Machine-learning estimates, not calculations

formula, symmetry, case, functional, result
monoclinic HfO2, P21/c, single Cu interstitial and the Cu_i defect on neighbouring sites, estimated HSE06, binding energy when E_F lies at the conduction band's bottom 0.46 eV
4H-SiC, -, As substituting for C next to As at a Si site, ML-predicted HSE06, pair binding energy (As_C(+1) + As_Si(+1) → As_C–As_Si(+2)) -0.53 eV
α-Al2O3, -, Fe substituting for Al next to F at an interstitial site, ML-estimated HSE06, binding energy associated with Fe_Al(0) + F_i(0) → Fe_Al–F_i(0) 0.66 eV